formula, space group, functional, highest polar LO phonon frequency [cm-1]
Ag₂In₂OS₃, "C2, #5", ML-r2SCAN and r2SCAN+rVV10, 529
BaCaAuSb, "F4̄3m, #216", ML-r2SCAN and r2SCAN+rVV10, 156
Zn₃Sn₂Hg₃Ge₄P₁₂, "Pnma, #62", ML-r2SCAN+rVV10 and r2SCAN, 410
KNaB₄PbO₉, "P2/c, #13", ML-DFT-r2SCAN, 1478